Estimated by a model fitted to DFT

Compound  Functional  Remark  Work of separation [J/m²]
Fm-3m PbS(100)/Pnnm RuAs2(010) junction  ML-predicted r2SCAN+rVV10  -  0.76
P4/mmm CoPt(100)/P-4m2 AlInP2(112) [zincblende (110)] junction  ML-predicted r2SCAN+rVV10  this method failed a lab check: work of separation  2.32
Pm-3m CoAl(110)/I-42d CuGaS2(101) junction  ML-predicted r2SCAN+rVV10  this method failed a lab check: work of separation  1.56
Fm-3m Ar(110)/I-42m Cu2ZnGeS4(001) junction  ML-predicted r2SCAN+rVV10  -  0.15